Machine-learning estimates, not calculations

Q: What does ML-predicted r²SCAN+rVV10 give for the I4/mmm Pt2Si(101)/Fd-3m YNi2(100) interface?
A: The work of separation (WoS) is 3.24 J m⁻².

Task: estimate the ML-predicted r²SCAN+rVV10 result for the I4/mcm CoSn2(101)/P-3m1 AgScSe2(10-10) interface (remark: this method failed a lab check: work of separation).
Answer: work of separation (WoS) 0.78 J m⁻²